Ni2FeSbO6 [R3] | ML-r2SCAN+U and HSE06 | static dielectric constant 12.6